# Estimates from a network trained on simulations for materials that may not exist

Formula & Space group & Method & Debye characteristic temperature from the first moment of the phonon spectrum [K] \\
\hline
SmBr$_{2}$F & R3m & ML-r²SCAN & 295 \\